Machine-learning estimates, not calculations

formula  space group  case  functional  migration barrier [eV]
4H-silicon carbide  -  Cu diffusing interstitially, q = -1  ML-predicted r²SCAN  1.18
monoclinic zirconia  -  migration of the Be(Zr)–V(Zr) pair, q = -6  ML-predicted r²SCAN  1.88
CdTe  F-43m  In migration by the interstitial mechanism, zinc-blende, charge +1  ML-r²SCAN  0.9
monoclinic hafnium oxide  -  migration of the P(O)–V(O) pair, q = -1  ML-predicted HSE  3.22
bixbyite yttrium oxide  -  Na diffusing interstitially, q = +1  ML-estimated HSE  1.32
fluorite-type calcium fluoride  -  Cr diffusing interstitially, q = +2  ML-predicted HSE  1.79
zincblende zinc selenide  -  migration of the I(Se)–V(Se) pair, q = +3  surrogate HSE  1.72
zincblende indium phosphide  -  S diffusing interstitially, q = +1  surrogate r²SCAN  1.03